Surrogate-model predictions (not calculations):

Ta2Nb3Ru2 (C2/m) was studied in ML-DFT-r2SCAN, where its shear modulus G equals 89 GPa.
Cs2Na3Ga2B3O10 (Pmm2) was studied in ML-DFT-r2SCAN, where its shear modulus G equals 23.6 GPa.